ML estimates (not calculations)

| crystal | method | remark | result |
|---|---|---|---|
| SiO₂(110) [I4̄2d] with a Tm₂O₂S(0001) overlayer | ML-r2SCAN+rVV10 with HSE06 band edges | 4f levels left out | valence-band offset (Tm₂O₂S minus SiO₂) 2.8 eV |
| Ca₃Ti₂O₇(110) with a CaMg₂N₂(101̄1) overlayer, lattice match 2 | ML-r2SCAN+rVV10 with HSE06 band edges | - | valence-band offset (CaMg₂N₂ minus Ca₃Ti₂O₇) 2.6 eV |
| rhombohedral Al₂O₃(0001) with a GaO₂H(100) overlayer | ML-r2SCAN+rVV10 with HSE06 band edges | - | valence-band offset (GaO₂H minus Al₂O₃) -1.7 eV |
| Si₂CN₄(100) with a BaAgP(0001) overlayer | ML-r2SCAN+rVV10 with HSE06 band edges | - | valence-band offset (BaAgP minus Si₂CN₄) 3.6 eV |